None of the values below was calculated or measured; each is a machine-learned estimate of what the named method would yield. Some random noise has been added.

With estimated HSE06, the neutral-pair binding energy for a pair of adjacent defects in Si (Fd-3m) comprising the F-on-Si substitution and S at an interstitial site is 3.73 eV.
For P occupying one O site adjacent to interstitial Sc in Ga2O3 (C2/m), the estimated HSE06 pairing energy (isolated neutral defects minus neutral pair, positive if bound) is about 1.56 eV.
The value we adopt for the estimated HSE06 complex binding energy (sum of the two neutral formation energies minus that of the neutral pair) of the nearest-neighbour pair of substitutional Cd and the Cr interstitial in Ge (Fd-3m) is 1.5 eV.
System: H on a host lattice site directly beside one Cl atom in an interstitial position in silicon; functional: estimated HSE06; binding energy (neutral pair relative to its separate neutral parts, positive if bound): 3.5 eV.
In the estimated HSE06 description of the dopant-decorated vacancy Al3PV in germanium, the total neutral-cluster binding energy is about 2.97 eV.
Modelling the nearest-neighbour configuration of substitutional P on the N site and substitutional Cr on the B site in bulk hexagonal BN with estimated HSE06, one finds that the neutral-state binding energy is about 2.03 eV.
[estimated HSE06] The association energy (energy released on pairing, with all species neutral) for Ru at an interstitial site and the Cr-on-Si substitution in adjacent positions in the SiGe, ordered as zinc blende (the real alloy is random) lattice is 2.0 eV.
Using estimated r2SCAN+rVV10, we find that the relaxed work of adhesion for the Co(0001)/Sr-ended orthorhombic perovskite-type SrHfO3(101) boundary decorated with 1/4 ML of Cr (remark: this method failed a lab check: a work of adhesion's change between two substrates) is about 2.2 J/m².
The estimated r2SCAN impurity-modified work of separation for TiN(001) in contact with TiO2(100) (rutile structure) across an interface containing B at a coverage of 1/3 ML (remark: not checked against measurements) is about 0.8 J/m².
System: the Cr interstitial with interstitial Ni as its nearest neighbour in ZrSiO4; functional: estimated HSE06; complex binding energy (sum of the two neutral formation energies minus that of the neutral pair): 1.3 eV.
For the binding energy of the As-on-Si substitution with Sb on the Si sublattice as its nearest neighbour in silicon (remark: all defects neutral), estimated HSE06 yields 0.6 eV.
